Values estimated by a neural network for real and hypothetical materials (not simulated directly)

Within ML-r2SCAN, TiCuZnSn in Pmmm is found to have a reflectivity at the bottom of the spectral dip of 42.7 %.

rhombohedral Zr₈CuAgPd₆ in R-3m, rhombohedral was studied in ML-r2SCAN, where its reflectivity at the bottom of the spectral dip equals 29.5 %.